Surrogate-model predictions for real and hypothetical materials (not first-principles results)

formula	space group	system	method	remark	(+1/0) CTL above the VBM [eV]
barium tungstate-II	-	yttrium incorporated on the barium sublattice	ML-r²SCAN with HSE06 band edges	further charges may be stable	4.17
Bi2 O4 Sr1	C2/m	germanium incorporated on the bismuth sublattice	ML-r²SCAN+rVV10 with HSE06 band edges	further charges may be stable	2.05
AsOF3	P21/c	O on F's site	ML-r²SCAN+rVV10 with HSE06 band edges	further charges may be stable	1.63
Cd1 Mg2 Se3	Cc	silver incorporated on the magnesium sublattice	ML-r²SCAN+rVV10 with HSE06 band edges	further charges may be stable	0.38
Ba2 Ca2 O7 Se1	Pm	barium interstitial	ML-r²SCAN with HSE06 band edges	further charges may be stable	3.10
P2 Sc1 Se6 Sn1	P-31c	phosphorus-site vacancy	ML-r²SCAN+rVV10 with HSE06 band edges	further charges may be stable	0.83
HfAl2Cd2S7	P-1	interstitial Cd	ML-HSE06	further charges may be stable	2.36
Hf2 N2 O1	I4/mmm	fluorine incorporated on the oxygen sublattice	ML-r²SCAN with HSE06 band edges	further charges may be stable	3.00